Estimates, from a fitted model

# ML-estimated a lattice parameter [angstroms]
Pd₂Yb₂O₇ (Fd-3m, No. 227), 10.52
Cr3Fe4LuO12 (Im-3), 7.61
ReCrF₆ (R-3, No. 148), 5.433
CoRuMnGa (Fm-3m, No. 225), 5.958
HfCeBr (P-3m1, No. 164), 4.026
NaSeS (P-3m1, No. 164), 6.54
Y₂K₃I₉ (P6₃/mmc, No. 194), 8.62
W0.4Pd0.6 (Im-3m), 3.115
LaN₀.₂₈₂O₀.₆₅₈ (Fm-3m, No. 225), 5.500
Pd₀.₇Zn₀.₃O (P4₂/mmc, No. 131), 4.600
Pd₄NiTbGe₂ (R-3m, No. 166), 6.44
LiCdSrF6 (P-31c), 5.491
Ag₁₅P₄S₁₆Br₃ (I-43d, No. 220), 9.04
VNaRb₂Cl₆ (Fm-3m, No. 225), 10.13
Er4Mn7Sb6 (Im-3m), 5.605
Sn₃ZnTe₅ (P6₃/mcm, No. 193), 8.14
Mo₂Tm₂S₇ (Fd-3m, No. 227), 10.40
BiAgRb₂Cl₆ (Fm-3m, No. 225), 10.82
YbB₂Ir₂ (I4/mmm, No. 139), 4.326
ZnTi₁₄Te₂ (R-3, No. 148), 7.76
Na₃B₁₂H₁₂I (R-3m, No. 166), 9.51
Ni₀.₉₄Co₀.₀₆ (Im-3m, No. 229), 4.362
Pd₃Cs₄Cl₁₀ (I-42d, No. 122), 8.96
Hf₁₀Ge₆C (P-31m, No. 162), 7.32